formula & space group & theory & result \\
\hline
YCu2 on Ga2AsP(001) & - & ML-r2SCAN & interface energy -0.98 J/m² \\
Al$_{12}$Mn & Im-3 & ML-PBEsol with spin–orbit coupling & resistivity at 300 K 22.7 μΩ cm \\